crystal; space group; method; compression modulus [GPa]
NaGeTe2; P2/m; ML-r2SCAN+rVV10; 21.0
hexagonal Au3PtIn3Sn2; No. 189; ML-r²SCAN; 92
orthorhombic Ti3In; No. 20; ML-r²SCAN; 106
rhombohedral Zr2Au4Si2C7; No. 166; ML-r²SCAN; 185